{"formula": "intermetallic Sr4Pt2Al3", "sg": "C2/m, monoclinic", "xc": "ML-r²SCAN", "imaginary part of the interband dielectric function at 3 eV": 5.59}
{"formula": "nickel tin telluride NiSnTe3", "sg": "C2/m, monoclinic", "xc": "ML-r2SCAN+rVV10", "imaginary part of the interband dielectric function at 3 eV": 11.8}
{"formula": "scandium aluminum phosphide ScAlP2", "sg": "I41/amd, tetragonal", "xc": "ML-r2SCAN+rVV10", "imaginary part of the interband dielectric function at 3 eV": 15.5}
{"formula": "barium silver tin germanide BaAgSnGe2", "sg": "Ibca, orthorhombic", "xc": "ML-r²SCAN", "imaginary part of the interband dielectric function at 3 eV": 15.2}
{"formula": "SrGaIn", "sg": "P4/nmm", "xc": "ML-r²SCAN", "imaginary part of the interband dielectric function at 3 eV": 14.8}
{"formula": "intermetallic ScCuAl2", "sg": "Cmcm, orthorhombic", "xc": "ML-r²SCAN", "imaginary part of the interband dielectric function at 3 eV": 14.1}
{"formula": "intermetallic YPd3Ru2", "sg": "P4/mmm, tetragonal", "xc": "ML-r²SCAN", "imaginary part of the interband dielectric function at 3 eV": 15.7}
{"formula": "Ni5AuGe4", "sg": "P4/mmm", "xc": "ML-r²SCAN", "imaginary part of the interband dielectric function at 3 eV": 10.5}
{"formula": "intermetallic Mg4Au2SnAl", "sg": "P-6m2, hexagonal", "xc": "ML-r²SCAN", "imaginary part of the interband dielectric function at 3 eV": 14.9}
{"formula": "LaAl3Sn2", "sg": "Cmmm", "xc": "ML-r²SCAN", "imaginary part of the interband dielectric function at 3 eV": 15.3}
{"formula": "intermetallic Y2CoIrZn", "sg": "P-43m, cubic", "xc": "ML-r²SCAN", "imaginary part of the interband dielectric function at 3 eV": 12.9}
{"formula": "strontium mercury phosphide Sr2HgP2", "sg": "P4/mbm, tetragonal", "xc": "ML-r2SCAN+rVV10", "imaginary part of the interband dielectric function at 3 eV": 12.0}
{"formula": "intermetallic Zn5Ag15Sn4", "sg": "P6/mmm, hexagonal", "xc": "ML-r²SCAN", "imaginary part of the interband dielectric function at 3 eV": 7.22}
{"formula": "Ta6Nb2SiGe3P4", "sg": "Cm, monoclinic", "xc": "ML-r²SCAN", "imaginary part of the interband dielectric function at 3 eV": 16.5}
{"formula": "scandium zirconium nitride Sc3ZrN", "sg": "Pm-3m, cubic", "xc": "ML-r²SCAN", "imaginary part of the interband dielectric function at 3 eV": 11.6}
{"formula": "intermetallic Ca3Rh2Mg4", "sg": "C2/m, monoclinic", "xc": "ML-r²SCAN", "imaginary part of the interband dielectric function at 3 eV": 7.25}
{"formula": "yttrium titanium oxide YTi2O3", "sg": "P-3m1, trigonal", "xc": "ML-r²SCAN", "imaginary part of the interband dielectric function at 3 eV": 4.24}
{"formula": "La3Mg2MnAl8Ge5", "sg": "I222, orthorhombic", "xc": "ML-r²SCAN", "imaginary part of the interband dielectric function at 3 eV": 20.2}
{"formula": "intermetallic FeW4", "sg": "Imma, orthorhombic", "xc": "ML-r²SCAN", "imaginary part of the interband dielectric function at 3 eV": 21.3}
{"formula": "intermetallic Co2NiCu6", "sg": "P-3m1, trigonal", "xc": "ML-r²SCAN", "imaginary part of the interband dielectric function at 3 eV": 9.7}
{"formula": "Sc2Cu9Ge", "sg": "P4/mmm", "xc": "ML-r²SCAN", "imaginary part of the interband dielectric function at 3 eV": 12.2}
{"formula": "intermetallic La6Zn5Au", "sg": "Immm, orthorhombic", "xc": "ML-r²SCAN", "imaginary part of the interband dielectric function at 3 eV": 7.68}
{"formula": "Ta4GaFe4Ru9", "sg": "P4/mmm", "xc": "ML-r²SCAN", "imaginary part of the interband dielectric function at 3 eV": 30.9}
{"formula": "Ti3Zn4Ag3Ge24Pt11", "sg": "Cmc21, orthorhombic", "xc": "ML-r²SCAN", "imaginary part of the interband dielectric function at 3 eV": 19.1}